| Crystal | Symmetry | Theory | Modulus of elasticity in shear [GPa] |
|---|---|---|---|
| C2 Ge1 N1 Nb4 | #187 | ML-r2SCAN | 122 |